Machine-learning estimates, not calculations

Q: What does ML-r2SCAN+rVV10 give for P-3m1 Co2AlSi2(11-20) on P4/mmm CuAu(101)?
A: The interface separation energy is 2.72 J m-2.

Task: estimate the ML-r2SCAN+rVV10 result for a Fm-3m Ir<sub>2</sub>P(111)/Fm-3m LiF(100) stack (remark: this method failed a lab check: work of separation).
Answer: interface separation energy 0.31 J m-2

Q: What does ML-r2SCAN+rVV10 give for Fm-3m ThN(100) on Fm-3m Pt(100)?
A: The interface separation energy is 4.14 J m-2.

Task: estimate the ML-r2SCAN+rVV10 result for a P-62m NaO(10-10)/I-42d CdSnAs<sub>2</sub>(101) stack.
Answer: interface separation energy 0.75 J m-2

Task: estimate the ML-r2SCAN+rVV10 result for a R32 Ni<sub>3</sub>Se<sub>2</sub>(01-12)/Imm2 Cu<sub>2</sub>SnTe<sub>3</sub>(010) stack.
Answer: interface separation energy 1.35 J m-2

Q: What does ML-r2SCAN+rVV10 give for a R-3m B(10-11)/P3<sub>1</sub>21 AlAsO<sub>4</sub>(0001) stack?
A: The interface separation energy is 2.96 J m-2.

Q: What does ML-r2SCAN+rVV10 give for a P4<sub>2</sub>/mnm IrO<sub>2</sub>(101)/R-3m SmSI(0001) stack (remark: this method failed a lab check: work of separation)?
A: The interface separation energy is 0.38 J m-2.

Q: What does ML-r2SCAN+rVV10 give for a Fd-3m YPt<sub>2</sub>(111)/Fm-3m Cu(111) stack?
A: The interface separation energy is 3.12 J m-2.

Task: estimate the ML-r2SCAN+rVV10 result for an I4/mcm Ir<sub>3</sub>Si(101)/Pm-3m ErMg(111) stack.
Answer: interface separation energy 4.4 J m-2

Q: What does ML-r2SCAN+rVV10 give for Pnma SrHfO3(101) on R-3m NaTmS2(10-14)?
A: The interface separation energy is 1.7 J m-2.

Q: What does ML-r2SCAN+rVV10 give for a P-43m Cu<sub>3</sub>NbSe<sub>4</sub>(100)/P2<sub>1</sub>/c NdS<sub>2</sub>(010) stack?
A: The interface separation energy is 0.97 J m-2.

Task: estimate the ML-r2SCAN+rVV10 result for a P4/mmm TiAl(101)/Ibam V<sub>6</sub>Si<sub>5</sub>(110) stack.
Answer: interface separation energy 3.76 J m-2

Q: What does ML-r2SCAN+rVV10 give for P63/mmc Mg(0001) on R-3c Ni3C(10-14)?
A: The interface separation energy is 2.79 J m-2.

Task: estimate the ML-r2SCAN+rVV10 result for a Fm-3m ThO<sub>2</sub>(111)/Cmcm BaZnOS(011) stack.
Answer: interface separation energy 0.74 J m-2

Task: estimate the ML-r2SCAN+rVV10 result for a Fm-3m Co<sub>2</sub>MnGa(110)/Pnnm RuAs<sub>2</sub>(010) stack (remark: this method failed a lab check: work of separation).
Answer: interface separation energy 2.76 J m-2

Q: What does ML-r2SCAN+rVV10 give for the Sr(111)/SrF<sub>2</sub>(110) (fluorite structure) interface (remark: this method failed a lab check: a work of adhesion's change between two substrates)?
A: The work of interfacial separation per unit area is 0.52 J m-2.

Task: estimate the ML-r2SCAN+rVV10 result for RuAl(110) on LaAlO3(11−20) (rhombohedral perovskite structure) (remark: this method failed a lab check: a work of adhesion's change between two substrates).
Answer: work of interfacial separation per unit area 1.69 J m-2

Q: What does ML-r2SCAN+rVV10 give for a Fddd TiSi<sub>2</sub>(001)/P-4m2 AlInAs<sub>2</sub>(100) [zincblende (110)] stack (remark: this method failed a lab check: work of separation)?
A: The interface separation energy is 1.52 J m-2.

Task: estimate the ML-r2SCAN+rVV10 result for a P6<sub>3</sub>/mmc Pt<sub>2</sub>B(0001)/Pnma Ca<sub>2</sub>Ge(100) stack (remark: this method failed a lab check: work of separation).
Answer: interface separation energy 1.85 J m-2

Q: What does ML-r2SCAN+rVV10 give for a Pbcn AlTaO<sub>4</sub>(010)/F-43m GaN(110) stack?
A: The interface separation energy is 1.66 J m-2.

Q: What does ML-r2SCAN+rVV10 give for an I4/mmm In(001)/P-6m2 MoP(10-11) stack?
A: The interface separation energy is 2.33 J m-2.

Q: What does ML-r2SCAN+rVV10 give for Co(0001) on TiSi2(111) (C49 structure) (remark: this method has passed no lab check, and failed one on pairs that react)?
A: The work of interfacial separation per unit area is 3.88 J m-2.

Q: What does ML-r2SCAN+rVV10 give for P63/mmc Dy(10-11) on P21/c Co2Al9(101)?
A: The interface separation energy is 2.93 J m-2.

Q: What does ML-r2SCAN+rVV10 give for a Pm-3m HoMg(110)/P-31m Ta<sub>2</sub>N(11-2-1) stack?
A: The interface separation energy is 3.02 J m-2.

Task: estimate the ML-r2SCAN+rVV10 result for a Fm-3m VN(100)/Pm-3m HoMg(100) stack.
Answer: interface separation energy 2.59 J m-2

Q: What does ML-r2SCAN+rVV10 give for an Im-3m Ta(110)/R3m KBrO<sub>3</sub>(11-20) stack (remark: this method failed a lab check: work of separation)?
A: The interface separation energy is 6.82 J m-2.

Task: estimate the ML-r2SCAN+rVV10 result for Pm-3m LaSn3(110) on P63/m Nb3S4(10-10).
Answer: interface separation energy 1.74 J m-2

Task: estimate the ML-r2SCAN+rVV10 result for an I4/mmm NbGa<sub>3</sub>(112)/I4<sub>1</sub>md NbAs(001) stack.
Answer: interface separation energy 3.95 J m-2

Task: estimate the ML-r2SCAN+rVV10 result for a Fm-3m PbS(110)/P4/nmm LaCuOSe(100) stack.
Answer: interface separation energy 0.72 J m-2

Q: What does ML-r2SCAN+rVV10 give for a Pa-3 ZnSe<sub>2</sub>(110)/Pn-3m Cu<sub>2</sub>O(110) stack?
A: The interface separation energy is 1.18 J m-2.

Q: What does ML-r2SCAN+rVV10 give for P63/mmc Zr2N2S(0001) on Pnma SrCaSi(001)?
A: The interface separation energy is 1.05 J m-2.

Task: estimate the ML-r2SCAN+rVV10 result for a Fm-3m Ni(111)/I4/mmm TaNi<sub>2</sub>(110) stack.
Answer: interface separation energy 4.81 J m-2